Predictions of a model fitted to DFT for real and hypothetical materials (not first-principles results)

* La3AsSe6 (Cmc21), absolute temperature 300 K: ML-r²SCAN+rVV10 four-phonon share of heat-carrying phonon scattering in per cent 9.1